compound & space group & system & functional & remark & result \\
\hline
RbLa(SeO₃)Cl₂ & P1̄ & - & ML-r²SCAN & without LO-TO splitting & top optical phonon 827 cm-1 \\
Ca2CuP2 & Pmmm & - & ML-r²SCAN & - & plasma frequency 2.07 eV \\
Sr₂Sn(001) [Pnma] with a SrF₂(111) [Fm3̄m] overlayer, lattice match 2 & - & - & ML-r2SCAN+rVV10 with HSE06 band edges & - & valence offset (film less substrate) -7.09 eV \\
RbHfF₅ & Cmce & Al-for-Hf substitution & ML-HSE & further charges may be stable & transition level above valence band (0/-1) 1.83 eV \\
amorphous Zn71Se18Hf11 oxide & - & - & ML-r2SCAN+rVV10 & a learned potential made the glass & formation energy -1.88 eV/atom \\
Zr₅Al₃C(101̄0) [P6₃/mcm]/P(010) [Cmce] & - & - & ML-r2SCAN+rVV10 with HSE06 band edges & this method failed a lab check & electron barrier 0.26 eV \\
GdVO₄ & P2₁/c & - & ML-r2SCAN and HSE06 & - & static permittivity 14.3 \\
Zr₂NbCu₃W₂Au₄ & Pmm2 & - & ML-r²SCAN & - & energy of formation -0.15 eV/atom \\
monolayer GaTe on Ti3C2Cl2 & - & - & ML-r2SCAN+rVV10 & - & unrelaxed work of separation 0.21 J/m² \\
PtAu2Sn2Sb2 & C2/m & - & ML-r²SCAN & - & energy of formation -0.20 eV/atom \\
Hf₀.₆₅Si₀.₃₅OxNy glass (N/(N+O) = 0.16) & - & - & ML-r2SCAN with HSE06's shift & a learned potential made the glass; this method failed a lab check & predicted Tauc gap 4.51 eV \\
amorphous Al58Si22Ti12La8 oxide & - & - & ML-r2SCAN+rVV10 & a learned potential made the glass & density 3.38 g/cm³ \\